Compound & Space group & Theory & Mean interband ε2 from 800 to 2500 nm \\
\hline
YCuAuSn2 & P3m1 & ML-DFT (r2SCAN) & 32.4 \\
monoclinic V8P3N2 & C2/m, #12 & ML-DFT (r2SCAN) & 50.5 \\